ML-r²SCAN predicts that orthorhombic BaLaKSeS2 (Cmcm) has a cohesive energy of 4.8 eV/atom.